ML estimates for materials that may not exist (not simulated directly).

| formula | functional | interfacial energy [J/m²] |
|---|---|---|
| TiIr in contact with Ga₂AsSb(110) | ML-r²SCAN | 0.64 |